Surrogate-model predictions

With ML-r²SCAN+rVV10, we obtain for the aluminum phosphate (0001)/potassium telluride (111) interface a work of separation of 1.15 J/m². Calculations on P41212 SiO2(101) on I4/mmm Sr4P2O(101) with ML-r²SCAN+rVV10 yield a work of separation of 2.74 J/m². With ML-r²SCAN+rVV10, we obtain for the lanthanum dihydride (111)/tungsten carbide (10-10) interface a work of separation of 3.25 J/m². With ML-r²SCAN+rVV10, we obtain for P4/mmm TaRu(101) on I4/mcm V5Si3(100) a work of separation of 4.68 J/m². Calculations on the lithium(100)/dinickel germanide (100) interface with ML-r²SCAN+rVV10 yield a work of separation of 2.23 J/m². Calculations on the tantalum arsenide (001)/nickel monosilicide (001) interface with ML-r²SCAN+rVV10 yield a work of separation of 4.47 J/m². With ML-r²SCAN+rVV10, we obtain for the scandium monoselenide (100)/bismuth tetratitanate (100) interface (remark: this method failed a lab check: work of separation) a work of separation of 0.6 J/m². Calculations on the tetragonal lead titanate (100)/KErS2(0001) interface with ML-r²SCAN+rVV10 yield a work of separation of 0.48 J/m². Calculations on Cmcm CaTi2O4(010) on I4/mmm WSi2(101) with ML-r²SCAN+rVV10 yield a work of separation of 2.12 J/m². Calculations on the niobium arsenide (101)/rhenium(10-11) interface with ML-r²SCAN+rVV10 yield a work of separation of 4.36 J/m². With ML-r²SCAN+rVV10, we obtain for the discandium carbide (0001)/tantalum hemicarbide (10-10) interface a work of separation of 4.19 J/m². With ML-r²SCAN+rVV10, we obtain for the MgAu(111)/Ba2NF(01-12) interface (remark: this method failed a lab check: work of separation) a work of separation of 0.72 J/m². Calculations on I41/amd YSi2(001) on Fm-3m Pt(110) with ML-r²SCAN+rVV10 yield a work of separation of 5.03 J/m². Calculations on cerium(001) on a ditantalum silicide (112) substrate with ML-r²SCAN+rVV10 (remark: this method has passed no lab check, and failed one on pairs that react) yield a work of separation of 3.2 J/m². With ML-r²SCAN+rVV10, we obtain for the rhenium(10-10)/molybdenum diselenide (0001) interface (remark: this method failed a lab check: work of separation) a work of separation of 1.43 J/m². With ML-r²SCAN+rVV10, we obtain for the rubidium trisulfide (100)/rhombohedral lanthanum aluminate (11-20) interface a work of separation of 0.77 J/m². Calculations on the copper dialuminide (211)/Zr2InN(0001) interface with ML-r²SCAN+rVV10 yield a work of separation of 3.66 J/m². Calculations on the YAg(110)/Nb3Pt(100) interface with ML-r²SCAN+rVV10 yield a work of separation of 3.52 J/m². With ML-r²SCAN+rVV10, we obtain for the cubic zinc sulfide (100)/terbium nitride (100) interface a work of separation of 1.11 J/m². With ML-r²SCAN+rVV10, we obtain for I-42m V3S(110) on Fm-3m HfN(100) a work of separation of 3.73 J/m². Calculations on the potassium selenide (110)/AlGaAs2(001) [zincblende (100)] interface with ML-r²SCAN+rVV10 yield a work of separation of 0.69 J/m². With ML-r²SCAN+rVV10, we obtain for the zirconium digermanide (001)/nickel antimonide (10-10) interface a work of separation of 1.35 J/m². Calculations on the sodium(110)/Ti2AlN(10-10) interface with ML-r²SCAN+rVV10 yield a work of separation of 0.78 J/m². With ML-r²SCAN+rVV10, we obtain for Pm-3m NdZn(110) on P42/mnm MgF2(110) (remark: this method failed a lab check: work of separation) a work of separation of 0.83 J/m².